Machine-learning estimates for possibly hypothetical materials (not first-principles results)

[ML-r2SCAN+rVV10] orthorhombic diphosphorus trioxide in Pnma, orthorhombic, (100) surface: surface energy = 0.1 J/m²
[ML-r2SCAN meta-GGA] Mg2RhZn5 in Cmcm: plasma frequency = 4.8 eV
[ML-r2SCAN meta-GGA] orthorhombic K2Co3S4 in Fmmm, orthorhombic: static dielectric constant = 10
[ML-r2SCAN+rVV10] monolayer Bi2Se3 on Mg(10-10): unrelaxed work of separation = 1.9 J/m²
[ML-r2SCAN, from the Fermi surface] tetragonal La3Au4Ge4 in P-4m2, tetragonal: mean plasma frequency = 2.9 eV
[ML-r2SCAN meta-GGA] crystalline Zr3AlN4 gate on HfSiO4 (remark: a learned potential made the glass): unrelaxed work of separation = 1.5 J/m²
[ML-HSE06 + SOC] junction between GaAs and GaAs1−xPx (x = 0.0625), strained to GaAs (110) (remark: this method failed a lab check): electron barrier from the first layer into the second = 0.0 eV
[ML-r2SCAN meta-GGA] Hf3NiIr2ZnAl2 in Amm2: plasma frequency = 3.4 eV
[ML-r2SCAN meta-GGA] tetragonal cerium oxyselenide in I4/mmm, tetragonal, (101) surface, from the bulk band edges: ionization energy = 2.8 eV
[ML-r2SCAN on a learned potential's paths] ScFe3Ge4Ir3 in R-3m, Ge migration by the vacancy mechanism, path: the easiest: migration barrier = 1.0 eV
[ML-r2SCAN meta-GGA] hexagonal Co3Pd4B3 in P-62m, hexagonal: phonon-limited resistivity at 300 K = 28 μΩ cm
[ML-r2SCAN+rVV10] amorphous La77Lu23 oxynitride with 13% N (remark: a learned potential made the glass): formation energy = -3.3 eV/atom
[ML-HSE06 + SOC] junction between GaAs1−xPx (x = 0.4375) and In0.5Ga0.5As0.75Sb0.25, strained to InP (001) (remark: this method failed a lab check): electron barrier from the first layer into the second = -0.3 eV
[ML-r2SCAN meta-GGA] Ba8OBr2 in R3, (20-25) surface: work function = 2.3 eV
[ML-r2SCAN+rVV10] KBrF in P21/c: electron effective mass = 2.5 electron masses
[ML-r2SCAN meta-GGA] Rb2Ir(NH3)Cl5 in Pnma: hole mass = 6 m_e